| Compound | Symmetry | Case | Method | Remark | Result |
|---|---|---|---|---|---|
| Pd3C2 | No. 162 | - | ML-DFT-r2SCAN | - | formation energy from the elements 0.20 eV/atom |
| CeHf2Sc6Cr2 | No. 69 | - | ML-DFT-PBEsol | - | modulus of rigidity 29.2 GPa |
| Al2O3-WO3-HfO2-Nb2O5 glass (molar ratio 22.5:39.7:27.8:9.9) | - | - | ML-r2SCAN+rVV10 | a learned potential made the glass | mass per unit volume 5.50 g/cm³ |
| BaGe(PO4)2 | No. 12 | V(Ge) defect, growth conditions most conducive to defect formation | ML-r2SCAN with HSE06 band edges | further charges may be stable | defect formation energy at mid-gap 5.34 eV |
| TaPd2Se4Br2Cl14 | P21 | - | ML-r2SCAN+rVV10 | - | CBM effective mass 9.0 mₑ |
| B2O3-La2O3-MgO glass (molar ratio 50:28.6:21.4) | - | - | ML-DFT-r2SCAN | a learned potential made the glass | εs 12.0 |
| Fe6SeO12 | No. 148 | O(i) defect | ML-r2SCAN with HSE06 band edges | further charges may be stable | (+1/0) CTL above the VBM 1.22 eV |
| ZrTe2–1L WS2 interface | - | - | ML-r2SCAN+rVV10 with HSE06 band edges | this method failed a lab check | Schottky barrier to the conduction band 1.19 eV |
| Si3H2Ru3 | I4/mmm | - | ML-DFT-r2SCAN | - | bulk resistivity at room temperature 14.5 μΩ·cm |
| La2NI | No. 194 | - | ML-DFT-r2SCAN | - | modulus of rigidity 37.6 GPa |
| Ta3VTc2SbAs2 | No. 194 | - | ML-r2SCAN+rVV10 | - | formation energy from the elements -0.31 eV/atom |
| junction between In0.1875Al0.1875Ga0.625As and In0.375Ga0.625P, strained to GaAs (001) | - | - | ML-HSE06+SOC | this method failed a lab check | conduction-band offset (In0.375Ga0.625P minus In0.1875Al0.1875Ga0.625As) 0.22 eV |